# ML estimates for materials that may not exist

cubic Be3Mn4CoIn4Si4 in P-43m by ML-r2SCAN → absolute spin polarisation at the Fermi level 19.2 %
orthorhombic VFe3N3 in Immm by ML-r2SCAN+rVV10 → absolute spin polarisation at the Fermi level 0.8 %